Estimated by a model fitted to DFT

According to surrogate r2SCAN+rVV10, a film of hexagonal Zn (10-10) on orthorhombic Ca2Si (001) (remark: this method failed a lab check: work of separation) has a separation work of 1.4 J/m². According to surrogate r2SCAN+rVV10, P63/mmc Ta2AlC(0001) on Pm-3m LuPd(100) has a separation work of 3.8 J/m². According to surrogate r2SCAN+rVV10, P6/mmm TaB2(10-11) on Pnma TiB(210) has a separation work of 3.8 J/m². At the surrogate r2SCAN+rVV10 level, R3m NiS(02-21) on P-3m1 HfTe2(0001) shows a separation work of 0.5 J/m².